A fitted model's guesses for materials that may not exist

Compound, Space group, Theory, Lowest plasma frequency [eV]
YPtSn, P-62m, ML-r2SCAN meta-GGA, 2.37